1L-MoSi$_{2}$N$_{4}$/Ga(010) / ML-r2SCAN+rVV10 with HSE06 band edges (remark: this method failed a lab check) / electron barrier height 0.79 eV
1L-MoSSe (S side down)/Ni(111) / ML-r2SCAN+rVV10 with HSE06 band edges (remark: this method failed a lab check) / electron barrier height 0.66 eV